Approximate values from a learned model for materials that may not exist (not calculations)

Q: What does ML-HSE06 give for Ce$_6$Cu$_7$F$_{12}$NbO$_3$ (P$\bar{4}$m2)?
A: The estimated energy band gap is 0.00 eV.

Task: estimate the ML-HSE06 result for CsTb2CuS4 (Cmcm) (remark: 4f levels left out).
Answer: estimated energy band gap 1.86 eV

Q: What does ML-HSE06 give for O$_5$Pr$_9$Sb$_5$ (P4/n) (remark: 4f levels left out)?
A: The estimated energy band gap is 0.00 eV.

Task: estimate the ML-G0W0 with spin-orbit coupling result for Cs4CaSr3Sb3AsO12 (P3).
Answer: estimated energy band gap 5.00 eV

Q: What does ML-HSE06 give for Tl2SrNpF8 (Pmmm)?
A: The estimated energy band gap is 3.31 eV.

Q: What does ML-HSE06 give for NaO$_4$PRb$_2$ (P2$_1$/m)?
A: The estimated energy band gap is 6.04 eV.

Task: estimate the ML-HSE06 result for ordered Ge$_{0.875}$Si$_{0.125}$F$_4$ (I$\bar{4}$3m).
Answer: estimated energy band gap 7.91 eV

Task: estimate the ML-HSE06 result for H$_3$INNa (P2$_1$/m).
Answer: estimated energy band gap 4.81 eV

Task: estimate the ML-HSE06 result for F$_7$Na$_2$ScZn (Imma).
Answer: estimated energy band gap 7.31 eV

Task: estimate the ML-HSE06 result for K8Hg9Te15 (Cm).
Answer: estimated energy band gap 1.02 eV

Task: estimate the ML model of an optimally tuned hybrid result for BC2P (I-42d).
Answer: estimated energy band gap 2.67 eV

Task: estimate the ML-HSE06 result for AlCdCuTe$_3$ (P2$_1$/c).
Answer: estimated energy band gap 1.85 eV

Task: estimate the ML-G0W0 with spin-orbit coupling result for Ba$_4$OSb$_2$ (I4/mmm).
Answer: estimated energy band gap 1.32 eV

Q: What does ML-HSE06 give for SrCa2Fe3N5 (P1)?
A: The estimated energy band gap is 2.02 eV.

Task: estimate the ML-HSE06 result for Cd$_2$F$_7$Rb$_3$ (I4/mmm).
Answer: estimated energy band gap 5.67 eV

Q: What does ML-DD-r2SCANH with spin-orbit coupling give for K$_3$Te$_4$V (I$\bar{4}$3m)?
A: The estimated energy band gap is 1.44 eV.